Estimated by a model fitted to DFT

We ran ML-estimated r2SCAN+rVV10 on Ti2AlC(0001) [P6_3/mmc] on MoO2(101) [P4_2/mnm] and found that its interfacial work of separation is 4.24 J/m².
We ran ML-estimated r2SCAN+rVV10 on P6/mmm VB2(10-12) on P4/mmm MnAl(001) and found that its interfacial work of separation is 4.47 J/m².
When BaSrTi2O6(110) [I4mm] [perovskite (100)] on CaPtO3(010) [Cmcm] is calculated with ML-estimated r2SCAN+rVV10, the interfacial work of separation is 1.53 J/m².
We ran ML-estimated r2SCAN+rVV10 on FeCo(110) [Pm-3m] on ScSi(111) [Cmcm] and found that its interfacial work of separation is 3.3 J/m².
When Li(100) [Im-3m] on Zr2Si(101) [I4/mcm] is calculated with ML-estimated r2SCAN+rVV10, the interfacial work of separation is 1.76 J/m².
When YGe3(010) [Cmcm] on NbIr3(111) [Pm-3m] is calculated with ML-estimated r2SCAN+rVV10, the interfacial work of separation is 3.99 J/m².
When Co2MnSi(110) [Fm-3m] on NbAs2(001) [C2/m] is calculated with ML-estimated r2SCAN+rVV10, the interfacial work of separation is 3.14 J/m².
We ran ML-estimated r2SCAN+rVV10 on the interface between Ce(001) and Ti-terminated Ti3AlC2(0001) (312 MAX structure) (remark: this method has passed no lab check, and failed one on pairs that react) and found that its interfacial work of separation is 2.82 J/m².
We ran ML-estimated r2SCAN+rVV10 on CoGe(100) [C2/m] on TlF(100) [Pbcm] (remark: this method failed a lab check: work of separation) and found that its interfacial work of separation is 0.58 J/m².
We ran ML-estimated r2SCAN+rVV10 on Fd-3m C(100) on F-43m GaP(110) and found that its interfacial work of separation is 3.56 J/m².
We ran ML-estimated r2SCAN+rVV10 on Nb3Au(100) [Pm-3n] on NbB(010) [Cmcm] and found that its interfacial work of separation is 4.76 J/m².
When WC(10-10) [P-6m2] on NdS2(010) [P2_1/c] is calculated with ML-estimated r2SCAN+rVV10 (remark: this method failed a lab check: work of separation), the interfacial work of separation is 1.48 J/m².
We ran ML-estimated r2SCAN+rVV10 on MoO2(100) [P2_1/c] on Be(0001) [P6_3/mmc] and found that its interfacial work of separation is 2.08 J/m².
We ran ML-estimated r2SCAN+rVV10 on Mo2GaC(0001) [P6_3/mmc] on MnIr(110) [P4/mmm] and found that its interfacial work of separation is 5.31 J/m².
When Ti5Te4(110) [I4/m] on Nb2O5(100) [C2/c] is calculated with ML-estimated r2SCAN+rVV10 (remark: this method failed a lab check: work of separation), the interfacial work of separation is 0.8 J/m².
We ran ML-estimated r2SCAN+rVV10 on P-3m1 BaMg2P2(0001) on F-43m ZnTe(111)A and found that its interfacial work of separation is 0.93 J/m².